Crystal; Symmetry; Case; Method; Formation energy [eV]
YGaO2Se; Cmc21; neutral O-site vacancy (V_O), O-rich limit; ML-DFT-r2SCAN; 4.98
Ti3Ni4; I4/mmm; neutral Ni-site vacancy (V_Ni), Ni-rich limit; ML-DFT-r2SCAN; 1.55
Y5As11O23; P1; neutral Y-site vacancy (V_Y), Y-rich limit; ML-DFT-r2SCAN; 10.09
Ga2Zr2O7; C2/c; neutral O-site vacancy (V_O), O-rich limit; ML-DFT-r2SCAN; 4.47
BeHf4Zr2Cl12; P-1; neutral Cl-site vacancy (V_Cl), Cl-rich limit; ML-r2SCAN+rVV10; 4.67
SrIn(RhO3)F2; P63/m; neutral O-site vacancy (V_O), O-rich limit; ML-DFT-r2SCAN; 3.58
Ag3ZnAl4; Immm; neutral Zn-site vacancy (V_Zn), Zn-rich limit; ML-DFT-r2SCAN; 0.21
Rh4Ga21; Cmce; neutral Ga-site vacancy (V_Ga), Ga-rich limit; ML-DFT-r2SCAN; 0.23